A fitted model's guesses for real and hypothetical materials.

hexagonal YSi2(11-20)/GdScO3(001), fit 2 was studied in ML-r2SCAN+rVV10 (remark: this method failed a lab check), where its ideal work of separation (W_sep) equals 1.41 J m⁻².
Within ML-r2SCAN+rVV10, BaSnO3(110)/CaO(100) (remark: this method failed a lab check) is found to have an ideal work of separation (W_sep) of 0.73 J m⁻².
Within ML-r2SCAN+rVV10, P4/nmm BaZrN2(001) on Pnma TiB(001) (remark: this method failed a lab check) is found to have an ideal work of separation (W_sep) of 2.13 J m⁻².
ZnCl2(100)/AlInP2(100) [zincblende (110)] was studied in ML-r2SCAN+rVV10 (remark: this method failed a lab check), where its ideal work of separation (W_sep) equals 1.00 J m⁻².
Within ML-r2SCAN+rVV10, P63/mmc Be(0001) on Pbcn CaNb2O6(010), fit 2 (remark: this method failed a lab check) is found to have an ideal work of separation (W_sep) of 0.97 J m⁻².
Cu2MgSiS4(010)/Pb2O3(10-2) was studied in ML-r2SCAN+rVV10 (remark: this method failed a lab check), where its ideal work of separation (W_sep) equals 0.72 J m⁻².
R-3m RbLaSe2(10-14) on I41/amd TiO2(101) was studied in ML-r2SCAN+rVV10 (remark: this method failed a lab check), where its ideal work of separation (W_sep) equals 0.63 J m⁻².
Sn(110)/Ta(110) was studied in ML-r2SCAN+rVV10 (remark: this method failed a lab check), where its ideal work of separation (W_sep) equals 3.00 J m⁻².
Within ML-r2SCAN+rVV10, SrBiO3(011)/TiSi2(001) (Cmcm) (remark: this method failed a lab check) is found to have an ideal work of separation (W_sep) of 2.62 J m⁻².
Gd2BiO2(103)/TiGa3(001) was studied in ML-r2SCAN+rVV10 (remark: this method failed a lab check), where its ideal work of separation (W_sep) equals 1.58 J m⁻².
Within ML-r2SCAN+rVV10, Sr3As4(110)/DyH2(111) (remark: this method failed a lab check) is found to have an ideal work of separation (W_sep) of 0.99 J m⁻².
Within ML-r2SCAN+rVV10, P-4m2 InGaP2(112) [zincblende (110)] on I-42d CuAlS2(101) (remark: this method failed a lab check) is found to have an ideal work of separation (W_sep) of 0.87 J m⁻².
Within ML-r2SCAN+rVV10, CaAg(111)/AlAs(110) (remark: this method failed a lab check) is found to have an ideal work of separation (W_sep) of 1.39 J m⁻².
Within ML-r2SCAN+rVV10, Zr9S2(101)/SnO2(100), fit 2 (remark: this method failed a lab check) is found to have an ideal work of separation (W_sep) of 5.09 J m⁻².
Within ML-r2SCAN+rVV10, hexagonal BN(0001)/Zr3Al3C5(0001) (remark: this method failed a lab check) is found to have an ideal work of separation (W_sep) of 0.61 J m⁻².
Within ML-r2SCAN+rVV10, cubic CdS(100)/cubic C(110) (remark: this method failed a lab check) is found to have an ideal work of separation (W_sep) of 1.57 J m⁻².
Within ML-r2SCAN+rVV10, NdSe(100)/MoO3(100) (remark: this method failed a lab check) is found to have an ideal work of separation (W_sep) of 2.33 J m⁻².
TlBiTe2(0001)/Rb2PbCl6(111) was studied in ML-r2SCAN+rVV10 (remark: this method failed a lab check), where its ideal work of separation (W_sep) equals 0.41 J m⁻².
NiWO4(010)/Bi2GeO5(110) was studied in ML-r2SCAN+rVV10 (remark: this method failed a lab check), where its ideal work of separation (W_sep) equals 0.85 J m⁻².
TiAlN2(001) [rock salt (100)]/cubic CuI(111)A, fit 3 was studied in ML-r2SCAN+rVV10 (remark: this method failed a lab check), where its ideal work of separation (W_sep) equals 0.97 J m⁻².
RbYS2(10-11)/HgCdTe2(100) [zincblende (110)] was studied in ML-r2SCAN+rVV10 (remark: this method failed a lab check), where its ideal work of separation (W_sep) equals 0.41 J m⁻².
Within ML-r2SCAN+rVV10, CdF2(111)/MgH2(100) (remark: this method failed a lab check) is found to have an ideal work of separation (W_sep) of 1.39 J m⁻².
Within ML-r2SCAN+rVV10, I4/mcm Cr5B3(112) on Immm Na2PtO2(010) (remark: this method failed a lab check) is found to have an ideal work of separation (W_sep) of 2.29 J m⁻².
LuMg(110)/MgAu(110) was studied in ML-r2SCAN+rVV10 (remark: this method failed a lab check), where its ideal work of separation (W_sep) equals 2.42 J m⁻².